Y4Ag8Ru8Pt3 (space group P2_1/m, No. 11) was studied in ML-r²SCAN, where its absorptive part ε_2 of the complex permittivity for 633 nm light equals 25.

Within ML-r²SCAN, Zr6VPb3C4 (space group C2/m, No. 12) is found to have an absorptive part ε_2 of the complex permittivity for 633 nm light of 18.

Sc2MnCuN (space group P4/mmm, No. 123) was studied in ML-r²SCAN, where its absorptive part ε_2 of the complex permittivity for 633 nm light equals 12.

Within ML-r²SCAN, Mg6Au7 (space group R-3m, No. 166) is found to have an absorptive part ε_2 of the complex permittivity for 633 nm light of 15.

Sc2Ir9Ga (space group P4/mmm) was studied in ML-r²SCAN, where its absorptive part ε_2 of the complex permittivity for 633 nm light equals 31.

Within ML-r²SCAN, La6Ge2ON (space group Pmn2_1, No. 31) is found to have an absorptive part ε_2 of the complex permittivity for 633 nm light of 14.

VPd4In3 (space group P2/m, No. 10) was studied in ML-r²SCAN, where its absorptive part ε_2 of the complex permittivity for 633 nm light equals 21.

Sc13Tc6Sb18Mo2N8 (space group I4/mmm, No. 139) was studied in ML-r²SCAN, where its absorptive part ε_2 of the complex permittivity for 633 nm light equals 19.

Y3Mg11 (space group Immm, No. 71) was studied in ML-r²SCAN, where its absorptive part ε_2 of the complex permittivity for 633 nm light equals 17.

InTaTe2 (space group P63/mmc) was studied in ML-r2SCAN+rVV10, where its absorptive part ε_2 of the complex permittivity for 633 nm light equals 10.

Within ML-r²SCAN, Mn3Ru3Sn2 (space group P-6m2, No. 187) is found to have an absorptive part ε_2 of the complex permittivity for 633 nm light of 23.

Within ML-r²SCAN, Si3Cu (space group P4/mmm, No. 123) is found to have an absorptive part ε_2 of the complex permittivity for 633 nm light of 17.

ZrPdMg2 (space group Cmcm) was studied in ML-r²SCAN, where its absorptive part ε_2 of the complex permittivity for 633 nm light equals 20.

Ca8MnAu2 (space group C2/m, No. 12) was studied in ML-r²SCAN, where its absorptive part ε_2 of the complex permittivity for 633 nm light equals 9.

Within ML-r²SCAN, Sr9Ga5Ag7GeAu3 (space group P2_1/m, No. 11) is found to have an absorptive part ε_2 of the complex permittivity for 633 nm light of 14.

Within ML-r²SCAN, Ag2SbS3 (space group Immm, No. 71) is found to have an absorptive part ε_2 of the complex permittivity for 633 nm light of 8.